Machine-learning estimates, not calculations

Task: estimate the ML-estimated DFT-HSE06 result for a nearest-neighbor Nb_B–Sc_B pair in hexagonal BN.
Answer: complex binding energy (isolated defects minus complex) for p-type limit, EF = Ev 0.55 eV

Task: estimate the surrogate DFT-HSE06 result for a nearest-neighbor O_N–Ni_i pair in AlN (aluminum nitride).
Answer: complex binding energy (isolated defects minus complex) for EF = Ev + Eg/2 0.35 eV

Q: What does estimated DFT-HSE06 give for a nearest-neighbor Ba_Ga–F_Sb pair in GaSb (gallium antimonide)?
A: The complex binding energy (isolated defects minus complex) for Ba_Ga^- + F_Sb^2+ -> (Ba_Ga–F_Sb)^+ is 1.84 eV.

Task: estimate the ML-predicted DFT-HSE06 result for a nearest-neighbor Ag_La–Cu_i pair in A-type La2O3.
Answer: complex binding energy (isolated defects minus complex) for n-type limit, EF = Ec 0.41 eV

Q: What does estimated DFT-HSE06 give for a nearest-neighbor Ca_Hf–N_i pair in monoclinic HfO2 [P2_1/c]?
A: The complex binding energy (isolated defects minus complex) for EF = Ev + Eg/2 is 0.59 eV.

Q: What does estimated DFT-HSE06 give for interstitial O next to interstitial vanadium (V, which isn't a vacancy) in wurtzite GaN [P63mc]?
A: The complex binding energy (isolated defects minus complex) for neutral pair from neutral constituents is 2.47 eV.

Task: estimate the estimated DFT-HSE06 result for Ba on Si's site next to Te on O's site in Si2N2O [Cmc21].
Answer: complex binding energy (isolated defects minus complex) for Ba_Si^0 + Te_O^0 -> (Ba_Si–Te_O)^0 2.98 eV

Task: estimate the ML-estimated DFT-HSE06 result for a substitutional aluminum impurity at the indium site complexed with a substitutional boron impurity at the zinc site in IGZO [P2/m] (long-range-ordered alloy).
Answer: complex binding energy (isolated defects minus complex) for n-type limit, EF = Ec 0.04 eV